Estimates, from a fitted model

For each compound: ML-estimated highest zone-center phonon frequency [cm⁻¹]; ML-estimated formation enthalpy [eV/at.]; ML-estimated bulk modulus [GPa]; ML-estimated thermal conductivity [W/(m K)]; ML-estimated volume per atom [Å³]
orthorhombic Sn3NiC8Te7N5 (P2_12_12_1) 1877, 0.35, 13.5, 1.95, 25.5
LiVOF4 991, -2.8, 22.1, 1.70, 12.21
Bi6Zn3P4O22 1059, -1.9, 87, 1.45, 13.23
TaNaNdKO5 792, -3.0, 83, 1.58, 15.16
Ag2ZnBr4 197, -0.78, 15.7, 0.380, 28.8
Ca6TiSe8 (Fm-3m) 279, -2.0, 47.0, 1.36, 25.8
NiGeF6 654, -2.5, 33.1, 4.72, 11.79
IrTiK2F9 678, -2.9, 35.5, 1.00, 14.58
tetragonal MgCs2Br4 (P4/mmm) 244, -2.0, 14.7, 0.54, 37.6
cubic W2SnO8 (P2_13) 1050, -2.1, 74, 4.19, 17.21
NdSrO3 611, -3.3, 107, 2.25, 15.97
AlEr3C 390, -0.56, 90, 2.85, 22.0
Hg0.1Cd0.9Al2S4 455, -1.2, 46.2, 1.93, 22.4
ZnP2S4 (P42/mbc) 531, -0.43, 19.4, 2.07, 22.0
MoCuCa2O6 816, -2.4, 124, 2.19, 11.87
Ir3LuO9 777, -1.4, 194, 6.5, 11.51
MgZnF4 556, -3.3, 95, 5.9, 11.24
Pb4SCl6 267, -1.1, 30.4, 0.439, 26.7
Mo3Fe3Ho4P3O27 1108, -2.6, 98, 2.26, 12.90
LiBa2IO6 702, -2.1, 89, 2.24, 13.69
orthorhombic LiSCN (Pnma) 2147, -0.38, 14.4, 3.61, 17.47
GeO 571, -1.4, 39.6, 6.4, 15.04
MnAg2Cl4 251, -1.0, 33.3, 0.50, 22.7
Nb3GdO9 896, -3.1, 147, 1.81, 12.47
Er4Si3 327, -0.8, 84, 1.89, 22.6
ErHSeO5 (P21/c) 1790, -2.0, 75, 1.84, 11.95
Cs2In2F6 448, -2.7, 38.5, 1.83, 20.1
InDyI6 174, -1.1, 13.2, 0.54, 40.3
F2 1108, -0.22, 4.01, 2.33, 15.15
HgFe2Se4 275, -0.34, 33.7, 2.02, 23.0
MgBa2TeS6 413, -1.4, 40.0, 0.91, 25.9
Ta2Nd2CaN6 812, -1.5, 156, 2.69, 14.25